Properties predicted by machine learning for materials that may not exist.

Crystal & Space group & Functional & Colour CIELAB (L*) \\
\hline
Sc$_{3}$Sn$_{4}$Zn$_{7}$ & C2/m & ML-DFT-r2SCAN & 81.0 \\
Cu$_{7}$Ir$_{3}$La$_{21}$NiSn$_{24}$ & Imm2 & ML-DFT-r2SCAN & 75.2 \\
La3Bi4Zn7 & C2/m & ML-DFT-r2SCAN & 79.3 \\
BaAgSn6 & P4/mmm & ML-DFT-r2SCAN & 84.2 \\